Learned estimates of DFT results for real and hypothetical materials:

[ML-r²SCAN+rVV10] melt-quenched amorphous SiBaAlON (30.2 at.% Si, 5.2 at.% Ba, 1.5 at.% Al, 53.7 at.% O and 9.5 at.% N) (remark: a learned potential made the glass): mass density ρ_m = 2.96 g cm⁻³
[ML-r²SCAN+rVV10] Ag2In2RbCs5As2 (C2/m, no. 12): elastic shear modulus = 6.2 GPa
[ML-r²SCAN] Cu4ScY (F-43m, no. 216): free-carrier plasma frequency = 4.17 eV
[ML-r²SCAN+U] Pb7Ni7O16 (Cmcm, no. 63), (001) slab: ionization energy = 4.72 eV
[ML-HSE06] La2CaC6 (P21/c, no. 14), Ca vacancy defect (remark: further charges may be stable): charge-state transition level (+/0) referenced to the VBM = 0.28 eV
[ML-r²SCAN] BaMg2B18 (P4/mmm): predicted energy band gap = 0.16 eV
[ML-r²SCAN] PtIn/a-HfO2 gate stack (remark: a learned potential made the glass): work per unit area to separate the interface without relaxation = 0.83 J/m^2
[ML-r²SCAN] AgHo3SiS7 (P63, no. 173): optical permittivity ε_opt = 6.85
[ML-r²SCAN+rVV10] C16H14CuN6 (P21/c, no. 14): CBM effective mass = 22.1 mₑ
[ML-HSE06] In4Ga6Ge10O35 (P2/m): predicted energy band gap = 3.72 eV
[ML-r²SCAN+rVV10] Mo2MnO8 (P-3m1, no. 164) (remark: without LO-TO splitting): highest phonon wavenumber at q = 0 (without LO–TO splitting) = 1009 cm⁻¹
[ML-r²SCAN] Cr3Mo12WN24 (P6322): elastic shear modulus = 180 GPa
[ML-r²SCAN+rVV10 with HSE06 band edges] P4/mmm SrNb4O6(001) on R-3m CuRhO2(01-12) (remark: this method failed a lab check): Φ_Bn = 0.91 eV
[ML-r²SCAN] HoAuPb (F-43m), neutral Au vacancy, Au-rich: energy of formation = 1.55 eV
[ML-r²SCAN+rVV10 with HSE06 band edges] FeP2(010) (Pnnm)/ZnSe(110) (F-43m) interface: E_v(FeP2) - E_v(ZnSe) = 0.08 eV
[ML-r²SCAN] melt-quenched amorphous Ta-N (42 at.% N, balance Ta) (remark: a learned potential made the glass; the modulus is about 15% above a fully relaxed glass's): Young modulus = 237 GPa
[ML-r²SCAN] Au4Sc6YbCa4Li (Im-3m, no. 229): free-carrier plasma frequency = 1.94 eV
[ML-r²SCAN+rVV10] amorphous B65Si32Y3 oxide (remark: a learned potential made the glass): energy of formation from the elements = -2.72 eV atom⁻¹
[ML-r²SCAN+rVV10] AuCuRb2Br6 (I4/mmm, no. 139): CBM effective mass = 0.229 mₑ
[ML-r²SCAN] amorphous SiO2/HfO2 with an oxide layer of Ac (remark: a learned potential made the glass; this method failed a lab check; the HfO2 is largely crystalline): Vth change = -0.599 V
[ML-r²SCAN] CsRbS (Pnma), (001) surface: specific surface energy = 0.26 J/m^2
[ML-r²SCAN] a-Co-B-Si-Al (9 at.% B, 9 at.% Si and 5 at.% Al, balance Co) (remark: a learned potential made the glass; the modulus is about 15% above a fully relaxed glass's): Young modulus = 165 GPa
[ML-r²SCAN with HSE06 band edges] iron disilicide (Cmce, no. 64), Ga substitutional on Si, Δμ at the growth limit of lowest defect ΔH_f (remark: further charges may be stable): defect formation energy at mid-gap = 0.29 eV
[ML-r²SCAN] a-SiO2/a-HfO2 (oxide layer: 75% Yb + 25% Pb) (remark: a learned potential made the glass; this method failed a lab check; the HfO2 is largely crystalline): Vth change = -0.446 V
[ML-r²SCAN+rVV10] melt-quenched amorphous tin gallium zirconium oxide (Ga/(Sn+Ga+Zr) = 0.17, Zr/(Sn+Ga+Zr) = 0.15) (remark: a learned potential made the glass): Young modulus = 131 GPa
[ML-r²SCAN+rVV10] Cd(0001) bonded to rock salt-type KBr(001) (remark: this method failed a lab check): interfacial cleavage energy = 0.29 J/m^2
[ML-r²SCAN] AlPt3 (Pm-3m), (100) surface: specific surface energy = 2.12 J/m^2
[ML-r²SCAN] RhMo2B2 (Immm, no. 71), (101) slab: specific surface energy = 3.02 J/m^2
[ML-r²SCAN] Gd12GeO20 (I23, no. 197): optical permittivity ε_opt = 4.15
[an ML model of the study of adsorption in HSE06+D4 (starting from r²SCAN+rVV10's structures)] RhPd (P213, no. 198), (100) slab: E_ads(O) from HSE06+D4 = 0.73 eV
[ML-r²SCAN+rVV10 with HSE06 band edges] germanium(IV) sulfide (P42/nmc, no. 137), P substitutional on S, Δμ at the growth limit of lowest defect ΔH_f (remark: further charges may be stable): defect formation energy at mid-gap = 1.00 eV
[ML-r²SCAN] Nb3TaN (P2/m, no. 10): free-carrier plasma frequency = 4.41 eV